CaSiNi10Sn3 (P-3m1), (10-13) surface / ML-RPBE / adsorption energy of OH by RPBE -0.74 eV
Rb$_3$YCl$_6$ (C2/c), (20$\bar{1}$) surface / ML-r2SCAN meta-GGA / adsorption energy of H by r2SCAN 1.80 eV
Mn2Au5In (Pbam), (041) surface / ML-r2SCAN meta-GGA / adsorption energy of N by r2SCAN 1.04 eV
PdSi (Pnma), (011) surface / ML-RPBE / adsorption energy of H by RPBE -0.52 eV